| Formula | Space group | Method | B_0 [GPa] |
|---|---|---|---|
| AuZnCd intermetallic | Amm2 | ML-r2SCAN meta-GGA | 97 |